Surrogate-model predictions

formula, space group, system, theory, migration enthalpy [eV]
CdTe, F-43m, "Ta_i [0], zinc-blende", ML-r2SCAN, 1.03